These calculated values have been blurred a little, so none is exact.

This section concerns Se for Si in plane 3 (site 2, with 1 Ge and 3 Si as neighbours) at a contact of amorphous Ti0.33(Si,Ge)0.67 on Si0.5Ge0.5, sample 4, whose segregation energy from the bulk in approximate HSE06 with spin–orbit coupling is about -1.42 eV.
System: interstitial Cu (Cu_i) diffusion in orthorhombic Si2N2O (charge state 0, unpaired electrons: 1); functional: approximate HSE06; migration barrier (along [0 0 1]): 0.25 eV.
We report the approximate HSE06 binding energy (positive if they attract) (N_O(+1) + H_i(+1) → N_O–H_i(+2)) for N on O's site next to interstitial H in rutile SnO2 (P42/mnm) as about 0.1 eV.
In the case of Li as an interstitial at the interface of Ge on Si(001) (1.69×10¹⁴ per cm²), the partition energy (inside Ge less inside Si) from approximate r²SCAN is 0.2 eV.
The table lists the approximate r²SCAN binding energy (positive if they attract) (Hf_Al(+1) + N_O(-1) → Hf_Al–N_O(0)) for the complex formed by a substitutional Hf impurity at the Al site and a substitutional N impurity at the O site in rhombohedral LaAlO3 (R-3c) as 0.5 eV.
Note that the approximate HSE06 with spin–orbit coupling hole barrier from the first layer into the second for the In0.1875Al0.375Ga0.4375As/GaAs heterojunction grown on GaAs(001) is 0.0 eV.
In this work, the work of separation for a wurtz-stannite Cu2CdSiSe4 (010)/hexagonal CdS (10-10) stack at the approximate r²SCAN+rVV10 level is 0.75 J/m².
Note on the In0.9375Al0.0625As/In0.1875Al0.0625Ga0.75Sb heterojunction grown on GaSb(001): electron barrier from the first layer into the second with approximate HSE06 with spin–orbit coupling is about 0.84 eV.
For substitutional Sc on the Al or Ga site at the AlN/GaN(0001) heterointerface (0.71×10¹⁴ per cm²), the segregation energy (from the interior of GaN) expected from approximate r²SCAN is -0.23 eV.
The approximate r²SCAN number for the transition level above valence band (+3/+2) of the complex formed by a substitutional N impurity at the O site and a substitutional Ti impurity at the In site in cubic In2O3 is -0.06 eV.
With exchange and correlation described by approximate r²SCAN, the free energy of segregation to grain boundaries for Re in Ag at 500 K is -0.15 eV.
For the metastable transition level above valence band (0/-1) of the complex formed by a substitutional Be impurity at the B site and a H interstitial defect in cubic BN (F-43m), approximate r²SCAN yields 4.5 eV.
System: the Al0.5Ga0.5N/GaN heterojunction grown on Al0.3125Ga0.6875N(0001) (remark: this method failed a lab check: barrier for holes); functional: approximate HSE06 with spin–orbit coupling; hole barrier from the first layer into the second: -0.38 eV.
Approximate r²SCAN (VASP, relaxed) puts the segregation energy from the bulk for substitutional Sb on Ge site 3 of plane 4, with 1 Ge and 3 Si nearest neighbors, in sample 4 of an amorphous Ti0.50(Si,Ge)0.50 contact to Si0.5Ge0.5 at about -0.56 eV.
The approximate r²SCAN (VASP, relaxed) functional places the segregation energy from the bulk for Sb for Si in plane 2 (site 4, with 3 Ti and 2 Si as neighbours) at a contact of amorphous Ti0.50Si0.50 on Si, sample 11 at about -1.32 eV.
The short answer is that the approximate HSE06 top of the highest hop in which the guest moves for O migration by the vacancy mechanism in BN (P63/mmc, hexagonal, on N's site, paired with a vacancy of N, charge +2) (remark: The guest and the vacancy have formal charges of one sign, so they may repel, and be kept together only by the definition; At the highest saddle the closed shell isn't the lowest electronic state) is 6.43 eV.
